Q: What does ML-r2SCAN give for Sc<sub>3</sub>InSi<sub>2</sub>Mo<sub>5</sub>Pd<sub>12</sub> (space group R-3m, #166)?
A: The cohesive energy is 4.91 eV atom⁻¹.

Q: What does ML-r2SCAN give for La2AsFeP (space group P-3m1)?
A: The imaginary part of the relative permittivity at 633 nm is 10.6.

Q: What does ML-r2SCAN give for Ac<sub>6</sub>Y<sub>3</sub>Al<sub>35</sub>Ag (space group I4<sub>1</sub>/amd, #141)?
A: The R<sub>min</sub> at the reflectivity dip is 61.6 %.

Task: estimate the ML-r2SCAN + SOC result for Sr<sub>8</sub>Hf<sub>3</sub>Ge<sub>5</sub>O<sub>24</sub> (space group P4/m, #83).
Answer: conduction-electron spin splitting 0.0 meV

Q: What does ML-r2SCAN + SOC give for F<sub>8</sub>H<sub>6</sub>Br<sub>2</sub>CuN<sub>4</sub> (space group Cmcm, #63)?
A: The valence-band spin splitting is 0.00 meV.

Q: What does ML-r2SCAN give for Mg2Sc3Tc2Ge2B8 (space group P1)?
A: The Debye temperature θ<sub>D</sub> is 674 K.

Task: estimate the ML-r2SCAN+rVV10 with HSE06 band edges result for I222 Ag2BaSnSe4(100) covered by C2/m Y2Si2O7(010), lattice match 2.
Answer: CBO (Y<sub>2</sub>Si<sub>2</sub>O<sub>7</sub> relative to Ag<sub>2</sub>BaSnSe<sub>4</sub>) 2.75 eV

Q: What does ML-r2SCAN give for amorphous Ni47B24W29 (remark: a learned potential made the glass)?
A: The average atomic coordination is 11.8.

Task: estimate the ML-r2SCAN + SOC result for SrHf2O5 (space group Fd-3).
Answer: conduction-electron spin splitting 0.0 meV

Q: What does ML-r2SCAN give for CaGa<sub>3</sub>Rh (space group P2<sub>1</sub>/m, #11)?
A: The ρλ along the most favorable axis is 13.1 ×10⁻¹⁶ Ω m².

Task: estimate the ML-r2SCAN result for Sc<sub>2</sub>Ni<sub>2</sub>O<sub>5</sub> (space group P4<sub>2</sub>/m, #84).
Answer: r2SCAN gap without SOC 1.52 eV

Q: What does ML-r2SCAN+rVV10 give for AsNCl<sub>5</sub>F<sub>5</sub> (space group P6<sub>3</sub>/m, #176)?
A: The energy separation between the two lowest conduction bands is 0.03 eV.